At the ML-HSE06 level, CuGaTe$_{3}$U (space group No. 11) shows a predicted band gap of 0.44 eV.